Provenance: each value below was estimated by a machine-learned model emulating the named method, and none was calculated or measured. Some random noise has been added.

The complex binding energy (isolated defects minus complex) for neutral defects for the Al–As complex (Al_i–As_S) in tungstenite (tungsten disulphide) (#194), according to surrogate HSE06, is 1.5 eV.
For interstitial molybdenum paired with interstitial nickel (Moᵢ–Niᵢ) in zinc-blende InP, the complex binding energy (positive if bound) for neutral pair from neutral constituents expected from surrogate HSE06 is about 1.1 eV.
When an extra sulfur atom on the monolayer and the antimony-on-Se substitution in adjacent positions in the monolayer tungsten diselenide lattice is treated with surrogate HSE06, the pair dissociation energy (energy needed to split the neutral pair into isolated neutral defects) is 0.90 eV.
Turning to a nearest-neighbor Sn_N–C_O pair in disilicon dinitride oxide (Si₂N₂O) (Cmc2₁), the surrogate HSE06 binding energy Eb (neutral defects, isolated defects minus complex) amounts to 2.6 eV.
The table lists the surrogate HSE06 E_bind (positive means attraction) for neutral defects for Te_O–Cu_In in bixbyite In2O3 as 1.9 eV.
Q: What is the surrogate HSE06 pair binding energy (neutral defects, energy released on pairing) for P on O's site next to interstitial Ti in cubic Y2O3 (Ia-3)? A: 4.71 eV.
The binding energy (neutral pair from neutral constituents, energy cost of separating the pair) obtained with surrogate HSE06 for a complex of a bromine atom occupying an arsenic lattice site and gold at an interstitial site in zincblende GaAs is 0.8 eV.
Question: For the Pt interstitial next to a H atom occupying an As lattice site in CuAu-type As2GaIn (atomically ordered alloy), what is the E_bind (neutral defects, energy cost of separating the pair) in surrogate HSE06? Answer: 1.7 eV.
For the binding energy (positive if they attract) (between neutral defects) for a pair made of tantalum at an interstitial site and chromium at an interstitial site in tetragonal SnO, the surrogate HSE06 value is 0.7 eV.
Checked the surrogate HSE06 binding energy for neutral pair from neutral constituents (energy released on pairing) for a pair made of a Mo interstitial defect and a C interstitial defect in h-BN (P63/mmc, no. 194) and got about 4.0 eV.
